According to ML-r2SCAN+rVV10, Li3FeS3 in P21/c (remark: without LO-TO splitting) has a top zone-centre optical mode of 444 1/cm.
At the ML model of a dielectric-dependent hybrid + spin-orbit coupling level, a LaYO3/PbSnO3 heterostructure, pseudomorphic on BiLuO3(001) (remark: this method failed a lab check) shows a ΔEv (LaYO3 relative to PbSnO3) of -0.49 eV.
At the ML-DFT-HSE06 level, LaNd7Mg4O16 in Pmc21 shows a high-frequency relative permittivity of 3.96.
At the ML-DFT-r2SCAN level, the (114) surface plane of Ca3Lu2O6 in I4/mmm (from the bulk band edges) shows a VBM depth below vacuum of 4.11 eV.
According to ML-DFT-r2SCAN, a single germanium impurity atom in tin (Sn) in I41/amd has an enthalpy of dissolution of the solute from its elemental form of 0.47 eV.
According to ML-DD-r2SCANH with spin-orbit coupling, Si3Ge3N8 in R-3m has an estimated energy band gap of 4.56 eV.
At the ML-DFT-r2SCAN level, RbMoN2 in Fd-3m shows a bulk modulus B0 of 108 GPa.
At the ML-DFT-r2SCAN level, Ni15Zn12Al2As2 in C2/m shows a shear modulus G of 49 GPa.
At the ML-r2SCAN with HSE06 band edges level, 3C-SiC(110) with a MoAl5 overlayer (remark: this method failed a lab check) shows an n-type barrier height of 0.67 eV.
At the ML-r2SCAN+rVV10 level, amorphous 61.5HfO2·26.8ZnO·11.7Al2O3 (remark: a learned potential made the glass) shows a dens. of 7.69 g/cm³.
According to an ML model of a dielectric-dependent hybrid + spin-orbit coupling, a KNbO3/PbGeO3 heterostructure, pseudomorphic on PbZr0.5Ti0.5O3(001) (remark: this method failed a lab check) has a ΔEv (KNbO3 relative to PbGeO3) of -0.59 eV.
According to ML-DFT-r2SCAN, Sr2SiIrPd6 in P4/nmm has an intrinsic resistivity at 300 K of 26.5 μΩ cm.
According to ML-DFT-r2SCAN, Na2ScRuO6 in C2/m has a formation energy per atom of -1.91 eV atom⁻¹.
At the ML-r2SCAN+rVV10 level, amorphous (ZnO)0.802(In2O3)0.099(SnO2)0.099 (remark: a learned potential made the glass) shows an E of 101 GPa.
At the ML-DFT-r2SCAN level, Au3Mg4 in C2/m shows a bulk modulus B0 of 79 GPa.
At the ML-DFT-r2SCAN level, crystalline Ti on an amorphous HfSiO4 substrate (remark: a learned potential made the glass; this method failed a lab check) shows an effective work function of 3.92 eV.
At the ML-HSE06 + spin-orbit coupling level, Zn0.5625Mg0.4375Se/AlAs0.875P0.125 on In0.1875Al0.8125P(110) (remark: this method failed a lab check) shows a ΔEv (Zn0.5625Mg0.4375Se relative to AlAs0.875P0.125) of -0.79 eV.
According to ML-HSE06 + spin-orbit coupling, a CdSe/ZnSeTe (Te content 50%) heterostructure, pseudomorphic on Si0.25Ge0.75(001) (remark: this method failed a lab check) has a ΔEc (ZnSe0.5Te0.5 relative to CdSe) of 1.13 eV.
At the ML-r2SCAN with hybrid band edges level, an amorphous Ta0.9Hf0.1O2.45/4H-SiC gate stack (remark: a learned potential made the glass; this method failed a lab check) shows an electron tunneling barrier of 0.37 eV.
At the ML-r2SCAN+rVV10 level, amorphous Ti67Si27La6 oxide (remark: a learned potential made the glass) shows a dens. of 3.59 g/cm³.
At the ML-DFT-HSE06 level, Zr4H9Ru2O18 in R3 shows an estimated energy band gap of 1.98 eV.
According to ML-r2SCAN+rVV10, C6H6BrCdNO3 in P-1 has a formation energy per atom of -0.49 eV atom⁻¹.
According to ML-r2SCAN+U, K4Tb3YW2O14 in Pmn21 (remark: without LO-TO splitting) has a top zone-centre optical mode of 861 1/cm.
According to ML-DFT-r2SCAN, TaNbCo2Pt in Cmmm has a formation energy per atom of -0.32 eV atom⁻¹.
According to ML-r2SCAN+rVV10, the cubic TiCoSb(110)/tetragonal ZnGeAs2(110) interface (remark: this method failed a lab check) has a work of separation of 2.25 J/m².
According to ML-HSE06 with spin-orbit coupling where it matters, averaged at 300 K, Zn4Ga2As3I5 in Cmm2 has an avg. mh* at the HSE06 level of 0.46 m_e.
At the ML-r2SCAN+rVV10 level, a neutral Mg vacancy in Sr2MgH6 in P-3m1 (Mg-rich) shows a formation energy E_f of 3.59 eV.
According to ML-DFT-r2SCAN, Sr5Sc2Si5Pd2Au5 in P-4m2 has a formation energy per atom of -0.77 eV atom⁻¹.
At the ML-r2SCAN, quasi-harmonic to first order level, Sm2Fe2C3 in C2/m shows a mean linear thermal expansion coefficient at 300 K from r2SCAN of 7.5 ppm/°C.
At the ML model of the study of adsorption in HSE06 (starting from r2SCAN's structures) level, the (110) surface plane of Zr3Pt2C in P4132 shows a DFT-HSE06 adsorption energy of atomic oxygen of -2.59 eV.
According to ML-DFT-r2SCAN, a dilute V solute in W in Pm-3n has an enthalpy of dissolution of the solute from its elemental form of -0.16 eV.
At the ML-DFT-r2SCAN level, the (110) surface plane of Ga7Bi8TiO32 in I4 shows a surface formation energy of 0.94 J/m².